Estimated by a model fitted to DFT

With surrogate r²SCAN+rVV10, we obtain for δ-ZnCl₂(110) with a hexagonal Tc(0001) overlayer (remark: this method failed a lab check: work of separation) an interfacial work of separation of 0.96 J m-2. With surrogate r²SCAN+rVV10, we obtain for rhombohedral CaSnF₆(011̄2) with a cubic Laves phase YNi₂(111) overlayer (remark: this method failed a lab check: work of separation) an interfacial work of separation of 2.66 J m-2. With surrogate r²SCAN+rVV10, we obtain for cubic LaRu₂(100) with a pyrite-type PdAs₂(100) overlayer an interfacial work of separation of 2.83 J m-2. With surrogate r²SCAN+rVV10, we obtain for tetragonal Ta₂Ni(211) with a cubic PrB₆(111) overlayer an interfacial work of separation of 3.61 J m-2. With surrogate r²SCAN+rVV10, we obtain for fcc Pb(110) with a tetragonal MoSi₂(001) overlayer an interfacial work of separation of 1.46 J m-2. Calculations on α-Pt₂Si(101) with a face-centered cubic Ag(100) overlayer with surrogate r²SCAN+rVV10 yield an interfacial work of separation of 2.28 J m-2. Calculations on Ba(110) deposited on α-MoB-structured WB(110) with surrogate r²SCAN+rVV10 (remark: this method has passed no lab check, and failed one on pairs that react) yield an interfacial work of separation of 2 J m-2. With surrogate r²SCAN+rVV10, we obtain for P63/mmc YCuO2(10-10) on P-3m1 La2O3(0001) an interfacial work of separation of 1.45 J m-2. With surrogate r²SCAN+rVV10, we obtain for antifluorite K₂Te(111) with a trigonal HfSe₂(0001) overlayer an interfacial work of separation of 0.24 J m-2. With surrogate r²SCAN+rVV10, we obtain for cubic Ge(110) with a cubic ScB₁₂(100) overlayer (remark: this method failed a lab check: work of separation) an interfacial work of separation of 1.89 J m-2. With surrogate r²SCAN+rVV10, we obtain for tetragonal HgCdTe₂(001) [zincblende (100)] with a cubic KZnF₃(100) overlayer an interfacial work of separation of 0.37 J m-2. With surrogate r²SCAN+rVV10, we obtain for Cmcm ZrSi2(021) on Pnma TlAgTe(100) (remark: this method failed a lab check: work of separation) an interfacial work of separation of 0.93 J m-2. With surrogate r²SCAN+rVV10, we obtain for Re(0001) deposited on fluorite-structured SrF₂(111) (remark: this method failed a lab check: a work of adhesion's change between two substrates) an interfacial work of separation of 0.47 J m-2. Calculations on β-Ta₂N(0001) with a tetragonal FePt(100) overlayer with surrogate r²SCAN+rVV10 yield an interfacial work of separation of 6.11 J m-2. Calculations on R-3m SrNiF6(11-20) on P-4m2 InGaSb2(001) [zincblende (100)] with surrogate r²SCAN+rVV10 yield an interfacial work of separation of 1.74 J m-2. With surrogate r²SCAN+rVV10, we obtain for cubic LaSn₃(110) with a tetragonal Ti₅Si₄(101) overlayer an interfacial work of separation of 2.33 J m-2. Calculations on cubic ZrN(100) with a rhombohedral Y₂C(0001) overlayer with surrogate r²SCAN+rVV10 yield an interfacial work of separation of 1.87 J m-2. Calculations on cubic AlSb(100) with a tetragonal K₂MgH₄(001) overlayer with surrogate r²SCAN+rVV10 yield an interfacial work of separation of 0.58 J m-2. Calculations on hexagonal Sr(101̄1) with a hexagonal WB₂(0001) overlayer with surrogate r²SCAN+rVV10 yield an interfacial work of separation of 2.41 J m-2. Calculations on hexagonal WN(0001) with a rhombohedral Sb(0001) overlayer with surrogate r²SCAN+rVV10 yield an interfacial work of separation of 1.86 J m-2. With surrogate r²SCAN+rVV10, we obtain for cubic CsAu(100) with a monoclinic Ga₂O₃(100) overlayer an interfacial work of separation of 0.57 J m-2. Calculations on γ-Li₃PO₄(110) with a face-centered cubic Ni(100) overlayer with surrogate r²SCAN+rVV10 (remark: this method failed a lab check: work of separation) yield an interfacial work of separation of 0.79 J m-2. Calculations on Pmmn Ag3Sn(100) on P6/mmm LaCu2(10-11) with surrogate r²SCAN+rVV10 yield an interfacial work of separation of 1.94 J m-2. Calculations on perovskite LaRhO₃(110) with a fcc Pt(111) overlayer with surrogate r²SCAN+rVV10 (remark: this method failed a lab check: work of separation) yield an interfacial work of separation of 2.21 J m-2. With surrogate r²SCAN+rVV10, we obtain for B2 ErMg(111) with an α-W(100) overlayer an interfacial work of separation of 3.62 J m-2. With surrogate r²SCAN+rVV10, we obtain for rutile RuO₂(110) with an orthorhombic Pd₂B(010) overlayer an interfacial work of separation of 2.46 J m-2. With surrogate r²SCAN+rVV10, we obtain for R-3m Pt3Te4(0001) on Fm-3m Ag(100) an interfacial work of separation of 1.17 J m-2. Calculations on Fd-3m Bi2Ir2O7(111) on P63mc CdSe(10-10) with surrogate r²SCAN+rVV10 (remark: this method failed a lab check: work of separation) yield an interfacial work of separation of 0.79 J m-2. With surrogate r²SCAN+rVV10, we obtain for R-3m RbErO2(10-14) on P21/c Sr2B2O5(001) an interfacial work of separation of 1.04 J m-2. Calculations on cubic Na₂Se(111) with a tetragonal Sr₄As₂O(101) overlayer with surrogate r²SCAN+rVV10 yield an interfacial work of separation of 0.63 J m-2. With surrogate r²SCAN+rVV10, we obtain for cubic CoSi₂(111) with a cubic Laves phase ZrW₂(100) overlayer an interfacial work of separation of 4.25 J m-2. With surrogate r²SCAN+rVV10, we obtain for Pnma Fe3C(110) on I4/mcm Co2B(110) an interfacial work of separation of 4.37 J m-2.